ML estimates for possibly hypothetical materials (not simulated directly)

With ML-r2SCAN with HSE06 band edges, we obtain for tungsten substituting for tantalum in Y₃TaO₇ in C222₁, No. 20 (remark: further charges may be stable) a donor level (+/0) above Ev of 3.30 eV. With ML-r2SCAN meta-GGA, we obtain for the Al₆Si₆AgPd₁₀Au(100) surface in Cm, No. 8 a vacuum work function of 4.66 eV.